ML estimates (not calculations):

[ML-r²SCAN] YbPdIn2 (P4mm, No. 99): ε2^inter(0.75 eV) = 62
[ML-r2SCAN+rVV10 with HSE06 band edges] As2O5 (100)/ZnSe (100) heterojunction: conduction band offset (As2O5 relative to ZnSe) = -1.4 eV
[ML-r2SCAN+rVV10] ThRh3 (111) grown on TiSi2 (010) (Fddd): minimum distance across the interface d_min = 2.3 Å
[ML-r²SCAN] CeRhAuSi (Cmcm, No. 63): ωp,max = 3.3 eV
[ML-r²SCAN] Mg10Sc13NbCo6Pd4 (P-6m2, No. 187): small-sphere absorption in water over the 700–1350 nm range = 5.0 μm²/μm³
[ML-r2SCAN shifted to the HSE06 gap] CsBeScS3 (Cmcm, No. 63): static electronic birefringence = 0.14
[ML-r2SCAN+rVV10] Ba8Bi5As (I-4): elastic tensor component C11 = 57 GPa
[ML-r²SCAN] FeCoGaZn (F-43m): ε2^inter(1 eV) = 27